Predictions of a model fitted to DFT (not calculations).

Compound  Theory  Remark  Valence band step from the substrate to the film [eV]
rhombohedral barium hexafluorogermanate (10-10)/trigonal silica(01-11) heterojunction  ML-r2SCAN+rVV10 with HSE06 band edges  -  -1.7
Cmc21 Si2N2O(110) on Fm-3m PbS(100)  ML-r2SCAN+rVV10 with HSE06 band edges  -  -2.0
tetragonal rubidium azide (001)/tetragonal PZT 50/50 (110) [perovskite (100)] heterojunction  ML-r2SCAN+rVV10 with HSE06 band edges  -  -0.7
tetragonal BST50(100) [perovskite (110)]/hexagonal silicon nitride (10-10) heterojunction  ML-r2SCAN+rVV10 with HSE06 band edges  -  -1.6
rhombohedral rubidium iodate (11-20)/cubic barium stannate (100) heterojunction, lattice match 2  ML-r2SCAN+rVV10 with HSE06 band edges  -  -0.3
cubic indium arsenide (110)/monoclinic AlGa3N4(010) [wurtzite (11-20)] heterojunction  ML-r2SCAN+rVV10 with HSE06 band edges  -  1.5
tetragonal cadmium silicon arsenide (101)/orthorhombic palladium diselenide (001) heterojunction  ML-r2SCAN+rVV10 with HSE06 band edges  -  -0.1
tetragonal barium titanate (100)/cubic zirconia(110) heterojunction  ML-r2SCAN+rVV10 with HSE06 band edges  -  0.2
double perovskite tricalcium tungstate (10-1)/cubic silicon(100) heterojunction, lattice match 3  ML-r2SCAN+rVV10 with HSE06 band edges  -  -3.7
P-4m2 InGaAs2(100) [zincblende (110)] on Fm-3m GeTe(110), fit 2  ML-r2SCAN+rVV10 with HSE06 band edges  -  -0.6
M'-GdTaO4(010)/rock-salt magnesium oxide (100) heterojunction  ML-r2SCAN+rVV10 with HSE06 band edges  4f levels left out  -1.7
F-43m GaSb(110) on C2/m Al2O3(100)  ML-r2SCAN+rVV10 with HSE06 band edges  -  3.0